(0 0 1)-oriented PbScAlS4 surface in P21 / ML-r2SCAN+rVV10 / surface energy γ: 0.4 J m-2
ZnBeTe2 in R3m, H interstitial / an ML model of the study of a defect (r2SCAN+rVV10, against HSE06's band edges) (remark: further charges may be stable) / mid-gap defect formation energy in the most favourable chemical-potential limit: 1.3 eV
ZnFeS2 in P-4m2 / ML-r2SCAN+rVV10 / Tr(κL)/3 of the isotopically pure material at 300 K (BTE, r2SCAN functional): 27 W m⁻¹ K⁻¹
N-terminated diamond(110)/ScNi2 interface / ML-r2SCAN / interfacial energy γ: 4.6 J m-2
monolayer PbI2 on ZrSiTe / ML-r2SCAN+rVV10 with HSE06 band edges (remark: this method failed a lab check) / n-type Schottky barrier: 0.7 eV
monoclinic zirconium triselenide (001)/cubic copper niobium selenide (110) junction / ML-r2SCAN+rVV10 with HSE06 band edges / VBO (ZrSe3 relative to Cu3NbSe4): -0.5 eV
monolayer MoSe2 on Tl(10-10) / ML-r2SCAN+rVV10 / unrelaxed work of separation W_sep: 0.4 J m-2
Na6ZrO5 in I4mm, temperature: 300 / ML-r2SCAN / Tr(κL)/3 of the isotopically pure material at 300 K (BTE, r2SCAN functional): 3.2 W m⁻¹ K⁻¹
Dy(SeO3)Br in Pnma / ML-r2SCAN / high-frequency dielectric constant: 3.3
Al2Te3 in P61, Te_i diffusion, path: the easiest / ML-r2SCAN+rVV10 on a learned potential's paths / diffusion barrier: 0.3 eV
(1 0 0)-oriented ZnCd3Te4 surface in P-43m / ML-RPBE / energy of adsorption of CO (GGA-RPBE): 0.0 eV
a-ZrO2-Sc2O3 (molar ratio 79.5:20.5) / ML-r2SCAN (remark: a learned potential made the glass) / dielectric constant κ (static): 23
Ta3Y/amorphous hafnium oxide gate stack / ML-r2SCAN (remark: a learned potential made the glass) / unrelaxed work of separation: 3.3 J m-2
LaZrGe2 in R-3m / ML-r2SCAN / plasma energy: 3.4 eV
NiIr3Si2 in Imm2 / ML-r2SCAN / plasma energy: 4.3 eV
RbBa5RhOF14 in R3 / ML-PBEsol+U / static relative permittivity: 10
a-TeO2-BaO-La2O3 (molar ratio 51.5:45.4:3.1) / ML-r2SCAN (remark: a learned potential made the glass) / dielectric constant κ (static): 14
Cmc21 MoP2(111) on Fm-3m PoO2(111) / ML-r2SCAN+rVV10 with HSE06 band edges (remark: this method failed a lab check) / n-type Schottky barrier: -0.3 eV
CuPd(110) on VSi2(11−21) (C40 structure) / ML-r2SCAN+rVV10 (remark: this method failed a lab check) / work of separation: 3.7 J m-2
Pr4Ti2Ni2MoO15 in P21 / ML-r2SCAN+U (remark: without LO-TO splitting) / highest phonon wavenumber at q = 0 (without LO–TO splitting): 804 cm⁻¹
PbMnFeF7 in P21/c / ML-r2SCAN+U and HSE06 / static relative permittivity: 16
a-Se77Ge11Te7S5 / ML-r2SCAN+rVV10 (remark: a learned potential made the glass) / dens.: 4.2 g/cc
lead(111) bonded to lithium oxide (111) / ML-r2SCAN+rVV10 with HSE06 band edges / n-type Schottky barrier: 5.0 eV
zirconium carbide (100) contact to α-In2Se3 monolayer (tetrahedral indium down) / ML-r2SCAN+rVV10 / unrelaxed work of separation W_sep: 0.4 J m-2